compound  functional  intergranular segregation free energy [eV]
Se in Ag at 900 K  ML-r²SCAN  -0.30
K in Mo at 650 K  ML-r²SCAN  -2.27
La in Ir at 750 K  ML-r²SCAN  -2.19
Ca in the Ni matrix (T = 750 K)  ML-r²SCAN  -1.60
O in Pt at 850 K  ML-r²SCAN  -0.46
Re in the Ti matrix (T = 500 K)  ML-r²SCAN  -0.44
Tc in the Mo matrix (T = 900 K)  ML-r²SCAN  -0.34
Zr in the Rh matrix (T = 650 K)  ML-r²SCAN  -0.55
O in the Mo matrix (T = 600 K)  ML-r²SCAN  -2.68
Pb in the Ag matrix (T = 400 K)  ML-r²SCAN  -0.34
Rh in Cu at 550 K  ML-r²SCAN  -0.13
F in the Ir matrix (T = 900 K)  ML-r²SCAN  -1.46